Surrogate-model predictions

ML-predicted r2SCAN+rVV10 run on CuAu(101) on TiSi2(001) (C49 structure) (remark: this method has passed no lab check, and failed one on pairs that react) finished: separation work = 2.65 J/m²
ML-predicted r2SCAN+rVV10 run on orthorhombic Au₂O₃ (110) covered by orthorhombic SrSnO₃ (010) finished: ideal work of separation (W_sep) = 2.52 J/m²
ML-predicted r2SCAN+rVV10 run on orthorhombic ZrSi (010) covered by NaCl-type TbAs (100) finished: ideal work of separation (W_sep) = 1.33 J/m²
ML-predicted r2SCAN+rVV10 run on cubic Laves phase HfMo₂ (100) covered by cubic HfRu (111) finished: ideal work of separation (W_sep) = 5.13 J/m²
ML-predicted r2SCAN+rVV10 run on hexagonal CaIn₂P₂ (0001) covered by cubic CoGa (110) (remark: this method failed a lab check: work of separation) finished: ideal work of separation (W_sep) = 2.12 J/m²
ML-predicted r2SCAN+rVV10 run on cubic C (100) covered by cubic PdCu₃ (100) (remark: this method failed a lab check: work of separation) finished: ideal work of separation (W_sep) = 4.08 J/m²
ML-predicted r2SCAN+rVV10 run on cubic AuZn (110) covered by cubic Laves phase HfMo₂ (110) finished: ideal work of separation (W_sep) = 3.89 J/m²
ML-predicted r2SCAN+rVV10 run on cubic BeS (111)B covered by NaCl-type PaN (111) (remark: this method failed a lab check: work of separation) finished: ideal work of separation (W_sep) = 2.18 J/m²
ML-predicted r2SCAN+rVV10 run on rhombohedral perovskite PrAlO₃ (112̄0) covered by monoclinic SrGa₄O₇ (001) finished: ideal work of separation (W_sep) = 1.82 J/m²
ML-predicted r2SCAN+rVV10 run on Ni (111)/CeO₂ (111) (remark: this method failed a lab check: a work of adhesion's change between two substrates) finished: separation work = 1.87 J/m²
ML-predicted r2SCAN+rVV10 run on rhombohedral GeSb₂Te₄ (0001) covered by trigonal SrMg₂Sb₂ (101̄1) finished: ideal work of separation (W_sep) = 0.35 J/m²
ML-predicted r2SCAN+rVV10 run on hexagonal Ti₂AlC (0001) covered by Cu3Au-type VIr₃ (110) finished: ideal work of separation (W_sep) = 6.03 J/m²